Estimates from a network trained on simulations for possibly hypothetical materials.

With ML-r²SCAN, we obtain for one zirconium and one gold atom with their lattice sites swapped in tetragonal Zr5Ru4Au (space group P4/mmm, No. 123) (charge: 0) an energy required to interchange two atoms on nearby lattice sites of 1.43 eV.

With ML-r²SCAN, we obtain for one indium and one gold atom with their lattice sites swapped in tetragonal Y5Au4In (space group P4/mmm, No. 123) (charge: 0) an energy required to interchange two atoms on nearby lattice sites of 0.16 eV.

Calculations on one iron and one tantalum atom with their lattice sites swapped in orthorhombic Ta2FeSe5 (space group Cmcm, No. 63) (charge: 0) with ML-r2SCAN+rVV10 yield an energy required to interchange two atoms on nearby lattice sites of 1.93 eV.

Calculations on one silicon and one vanadium atom with their lattice sites swapped in orthorhombic VSi2 (space group Immm, No. 71) (charge: 0) with ML-r²SCAN yield an energy required to interchange two atoms on nearby lattice sites of 3.86 eV.

Calculations on O and Se on each other's sites in BiOSe (space group Cmce) (charge: 0) with ML-r²SCAN yield an energy required to interchange two atoms on nearby lattice sites of 2.13 eV.

With ML-r²SCAN, we obtain for Cu and Lu on each other's sites in Lu2CuO4 (space group I4/mmm) (charge: 0) an energy required to interchange two atoms on nearby lattice sites of 2.04 eV.

Calculations on Sn and Ni on each other's sites in Ni3Sn5Se12 (space group Ia-3d) (charge: 0) with ML-r2SCAN+rVV10 yield an energy required to interchange two atoms on nearby lattice sites of 1.15 eV.

Calculations on one calcium and one molybdenum atom with their lattice sites swapped in rhombohedral Ca3MoO6 (space group R-3, No. 148) (charge: 0) with ML-r²SCAN yield an energy required to interchange two atoms on nearby lattice sites of 3.90 eV.

With ML-r²SCAN, we obtain for Ir and Sr on each other's sites in Sr2Ir4GaSi3 (space group P-4m2) (charge: 0) an energy required to interchange two atoms on nearby lattice sites of 5.03 eV.

Calculations on one silicon and one zinc atom with their lattice sites swapped in tetragonal Ba2Zn4WSi3 (space group P-4m2, No. 115) (charge: 0) with ML-r²SCAN yield an energy required to interchange two atoms on nearby lattice sites of -0.08 eV.

With ML-r2SCAN+rVV10, we obtain for one copper and one lead atom with their lattice sites swapped in orthorhombic PbHoCuSe3 (space group Pnma, No. 62) (charge: 0) an energy required to interchange two atoms on nearby lattice sites of 1.62 eV.

With ML-r²SCAN, we obtain for Cu and Cd on each other's sites in CdCu2Si2S6 (space group R3m) (charge: 0) an energy required to interchange two atoms on nearby lattice sites of 0.00 eV.

Calculations on Sn and Be on each other's sites in BeSnAs2 (space group I-42d) (charge: 0) with ML-r2SCAN+rVV10 yield an energy required to interchange two atoms on nearby lattice sites of 1.24 eV.

Calculations on one tin and one tantalum atom with their lattice sites swapped in monoclinic Sn2Ta2O9 (space group P2/m, No. 10) (charge: 0) with ML-r²SCAN yield an energy required to interchange two atoms on nearby lattice sites of 0.69 eV.

With ML-r²SCAN, we obtain for one lanthanum and one iron atom with their lattice sites swapped in cubic FeLa (space group Pm-3m, No. 221) (charge: 0) an energy required to interchange two atoms on nearby lattice sites of 2.06 eV.

Calculations on one boron and one cobalt atom with their lattice sites swapped in hexagonal Mg3Co13B2 (space group P6/mmm, No. 191) (charge: 0) with ML-r²SCAN yield an energy required to interchange two atoms on nearby lattice sites of 1.07 eV.